# Values estimated by a neural network (not simulated directly)

When F incorporated on the O sublattice (FO) in magnesium molybdate (P2/c, #13) (growth conditions most conducive to defect formation) is calculated with ML-r2SCAN with HSE06 band edges (remark: further charges may be stable), the defect formation energy with EF halfway between the VBM and CBM is -0.7 eV.

When a Pd interstitial (Pdᵢ) in HoNa₃Sb₂S₈ (C2/c, #15) is calculated with an ML model of the study of a defect (r2SCAN+rVV10, against HSE06's band edges) (remark: further charges may be stable), the ΔHf of the defect at EF = E_VBM + Eg/2 in its most favorable growth limit is 1.2 eV.

When Sb incorporated on the Te sublattice (SbTe) in ordered ZnTe₀.₅Se₀.₅ (P3m1, #156) (growth conditions most conducive to defect formation) is calculated with ML-r2SCAN+rVV10 with HSE06 band edges (remark: further charges may be stable), the defect formation energy with EF halfway between the VBM and CBM is 0.6 eV.

When As vacancy in Cs2LiAlAs2 (Ibam) (in the growth that favours it most) is calculated with ML-r2SCAN+rVV10 with HSE06 band edges (remark: further charges may be stable), the defect formation energy with EF halfway between the VBM and CBM is 1.0 eV.

When Hf incorporated on the Zr sublattice (HfZr) in ZnZr₃Pr₂N₂O₇ (P1̄, #2) (growth conditions most conducive to defect formation) is calculated with ML-r2SCAN with HSE06 band edges (remark: further charges may be stable), the defect formation energy with EF halfway between the VBM and CBM is 0.0 eV.

When Mg on In's site in InSb (P63mc) is calculated with an ML model of the study of a defect (r2SCAN+rVV10, against HSE06's band edges) (remark: further charges may be stable), the ΔHf of the defect at EF = E_VBM + Eg/2 in its most favorable growth limit is 0.3 eV.

When Cl incorporated on the O sublattice (ClO) in barium peroxide (I4/mmm, #139) is calculated with an ML model of the study of a defect (r2SCAN, against HSE06's band edges) (remark: further charges may be stable), the ΔHf of the defect at EF = E_VBM + Eg/2 in its most favorable growth limit is 2.5 eV.

When a Li interstitial (Liᵢ) in Sn₃Sr₉O₂ (P3̄m1, #164) is calculated with an ML model of the study of a defect (r2SCAN, against HSE06's band edges) (remark: further charges may be stable), the ΔHf of the defect at EF = E_VBM + Eg/2 in its most favorable growth limit is 1.0 eV.